{"compound": "a-SiO2/a-HfO2 heterostructure with a ternary oxide interlayer of 50 cation% B and 50 cation% Be", "method": "ML-r2SCAN", "remark": "a learned potential made the glass; this method failed a lab check; the HfO2 is largely crystalline", "shift in threshold voltage [V]": 0.005}
{"compound": "Ta6FeAl", "space_group": "Pm-3", "method": "ML-r2SCAN", "ħω_p [eV]": 3.05}
{"compound": "NaAgAsCl9", "space_group": "P-1", "method": "ML-r²SCAN+rVV10", "conduction-band effective mass [m₀]": 3.7}
{"compound": "interface between Au(111) and Ti2N(101)", "method": "ML-r²SCAN+rVV10", "remark": "this method failed a lab check", "ideal work of separation [J m⁻²]": 3.07}